Estimated by a model fitted to DFT

With ML-predicted r2SCAN+rVV10, we obtain for a film of I-42d SiO$_2$ (110) on P-3m1 MgI$_2$ (0001) a work of separation (WoS) of 0.2 J/m2.